Estimates, from a fitted model

Columns: ML-estimated incompressibility [GPa]; ML-estimated average atomic volume [Å^3]; ML-estimated total thermal conductivity [W/(cm K)]; ML-estimated characteristic Debye temperature [K]; ML-estimated formation enthalpy [eV/atom]
Ta4BaS11 = 48 22.1 0.0130 224 -1.2
Cs3Zn3PdBr11 = 13 34.4 0.0053 124 -1.4
Cd0.99Mn0.01Te = 42 33.3 0.0412 157 -0.51
RuPb2F7 = 46 14.78 0.0101 225 -2.2
Li4CeO5 = 90 10.18 0.0430 544 -2.6
CdAl1.4In0.6Se4 = 39 26.2 0.0132 219 -0.9
Zr3GeC2 = 180 15.05 0.270 560 -1.0
NbGe = 170 16.62 0.156 417 -0.48
Fe5Ga3 = 130 12.93 0.106 361 -0.15
RbAlS2 = 25 27.2 0.0166 218 -1.6
ZnGe0.9Sn0.1As2 = 69 22.8 0.069 317 -0.22
MoSO4 = 27 14.37 0.0318 300 -1.6
B6V23 = 210 11.79 0.283 606 -0.39
MgFeGaRh = 130 14.34 0.222 355 -0.40
LiZn0.47Ga0.53 = 47 14.92 0.67 352 -0.29
CrSeBr (chromium selenide bromide) = 19 23.5 0.0370 213 -0.9
PH2 = 6.3 13.60 0.052 248 0.00
Tm2Rh2Ge = 120 18.84 0.153 249 -1.0
Zn5CrO8 = 110 12.29 0.0330 382 -1.8
NaSrMg2F7 = 71 12.51 0.0221 457 -3.8
Dy3GaSe6 = 64 25.3 0.0104 231 -1.8
As2Ni3 = 140 13.18 0.151 324 -0.31
CaZnAsF = 66 17.76 0.0266 349 -2.0
Sb2O2(Se2O5)(SeO3)2 = 31 14.42 0.0379 281 -1.1